Estimates, from a fitted model

# ML-estimated band gap [eV]; ML-estimated Debye temperature [K]; ML-estimated thermal conductivity [W m⁻¹ K⁻¹]; ML-estimated bulk modulus [gigapascals]; ML-estimated low-frequency dielectric constant
AgTbSe2: 1.69 210 0.9 56 16
Li5SmSe4: 2.63 310 2.2 39.6 13
MnC2O2N2: 4.59 340 3.7 47.5 5.9
Ga1.8In0.2Se3: 2.27 230 1.3 41.8 11
Si0.92Ge0.08B3: 2.04 980 30 145 11
Yb0.9Bi0.1Te: 1.08 180 1.1 47.0 15
TmCuSe2: 1.87 220 1.5 60 14
CsZnTeF: 2.54 160 0.9 25.1 9
CuGa0.9In0.1S2 [#122]: 2.34 340 4.4 88 9
Tl1.29SnAg0.71ZnSe4: 1.26 170 0.39 28.8 17
Zn0.96Cu0.04O: 3.18 420 19 140 9
GaYTeO6: 4.54 500 6.5 156 12
C0.75N0.25: 2.83 520 36 40.2 4.2
ZnO0.4S0.6 [P63mc]: 3.00 360 7.2 97 9
Ba3La3Cu5.9Rb0.1O14: 1.75 390 5.1 112 20
Ba1.98Ca0.02MnAg1.86Se2O2: 1.24 210 1.2 60 19
Tl2Ti4Ba6S15: 1.81 220 0.60 35.8 20
BaLiNaO2: 4.80 380 2.0 64 18
CuSbPbS0.59Se2.41: 0.91 180 0.50 34.3 46
LaBiFe1.6Dy0.4O6: 2.07 370 2.1 128 42
SnH5CI2.73Br0.27N2 [#38]: 1.55 150 1.1 10.0 7.4
Sm0.98Nd0.02AlO3: 6.37 600 5.8 194 20
Mg3CdGa2Ag2S8: 3.00 270 1.1 61 7.8
K6La3Fe3As5O11: 1.20 290 2.1 54 14